Please note that all values here are machine-learned estimates of the indicated method's results, not actual calculations or measurements. Some random noise has been added.

Checked the ML-predicted r2SCAN+rVV10 relaxed interfacial work of separation for the Ru(0001)/tugarinovite-type MoO2(100) boundary decorated with F impurities at 1.1e15 cm⁻² (remark: this method has passed no lab check, and failed one on pairs that react) and got 1.2 J/m2.
For Ru(0001) on BaSO4(100) (baryte structure) with an amount of H equivalent to 0.46 ML between them (remark: this method failed a lab check: a work of adhesion's change between two substrates), ML-predicted r2SCAN+rVV10 gives the interfacial work of separation as about 0.6 J/m².
The ML-predicted r2SCAN value of the relaxed separation work (lower of the values for leaving the impurity on the film or on the substrate) for a film of Fe(110) on rock salt-type HfC(001) with 4.0 H atoms per square nanometre at the interface (remark: not checked against measurements) is 2.99 J/m2.
In the ML-predicted r2SCAN description of a layer of Os(0001) on a substrate of HfO2(101) (tetragonal zirconia structure) with an amount of B equivalent to 0.43 ML sandwiched between them (remark: not checked against measurements), the interfacial work of separation is 1.98 J/m2.
For the Fe(110)/monoclinic tungsten trioxide-type WO3(001) junction incorporating 12.9 S atoms per square nanometre (remark: not checked against measurements), ML-predicted r2SCAN gives the interfacial work of separation (both surfaces relaxed, impurity retained by the one that binds it more strongly) as 0.1 J/m2.
In this work, the film-substrate work of separation (including relaxation, with the impurity remaining on the surface where it is more stable) for a layer of Ni(111) on a substrate of Ta-ended TaN(0001) (ε-TaN structure) with C impurities at 2.9e14 cm⁻² sandwiched between them (remark: not checked against measurements) at the ML-predicted r2SCAN level is 5.6 J/m².
The ML-predicted r2SCAN number for the work of adhesion (energy per area to part the interface into relaxed surfaces, leaving the impurity where the energy is lower) of the Ag(111)/rhenium diboride-type ReB2(11-20) interface with 5.3e14 atoms/cm² of O (remark: not checked against measurements) is 1.05 J/m2.
Here the interfacial work of separation for Ni(001) bonded to LiGaO2(010) (β-NaFeO2 structure) with B impurities at 1.1e15 cm⁻² in between (remark: not checked against measurements) is given by ML-predicted r2SCAN as 2.7 J/m2.
When Ag(111) on B-ended aluminium diboride-type TaB2(0001) with Cl at an areal density of 3.5 nm^-2 where the two meet (remark: not checked against measurements) is treated with ML-predicted r2SCAN, the interfacial work of separation is 0.42 J/m2.
In the ML-predicted r2SCAN description of the Mo(110)/matlockite-type LaOCl(001) junction incorporating 2/3 ML of C (remark: not checked against measurements), the work of separation after relaxation is about 0.0 J/m2.
For the Ru(0001)-on-baddeleyite-type ZrO2(-111) interface carrying an amount of Al equivalent to 0.71 ML (remark: this method failed a lab check: a work of adhesion's change between two substrates), the work of separation after relaxation at the ML-predicted r2SCAN+rVV10 level of theory is about 2.0 J/m2.
Using ML-predicted r2SCAN+rVV10, we find that the work of separation after relaxation for Ru(0001) on In2O3(0001) (corundum structure) with O at 0.77 monolayer coverage between them (remark: this method failed a lab check: a work of adhesion's change between two substrates) is 0.7 J/m2.
Estimated relaxed separation work for Pt(001) bonded to SrMoO4(112) (scheelite structure) with P at 1.00 monolayer coverage in between (remark: this method failed a lab check: a work of adhesion's change between two substrates) (ML-predicted r2SCAN+rVV10): 0.4 J/m2.
In ML-predicted r2SCAN, the work of separation (relaxed, with the impurity staying on whichever surface gives the lower energy) associated with the Pt(001)/rutile-type RuO2(101) boundary decorated with 9.6e14 atoms/cm² of O (remark: not checked against measurements) is 1.5 J/m2.
